Predictions of a model fitted to DFT for possibly hypothetical materials (not first-principles results):

With ML-HSE06, we obtain for Cs<sub>2</sub>ZnI<sub>4</sub> (P2<sub>1</sub>/m, no. 11) an electronic polarizability α<sub>e</sub> of 31.3 Å³ per formula unit.
With ML-r²SCAN+SOC, we obtain for SrAuSbSe3 (P21/m) a SOC-induced valence-band spin splitting of 0.00 meV.